Ti₂BN (Cmcm), (111) slab | ML-r2SCAN | work function: 3.59 eV
Al₁₂CuY₄ (Im3̄m) | ML-r2SCAN+rVV10 | shear modulus: 62 GPa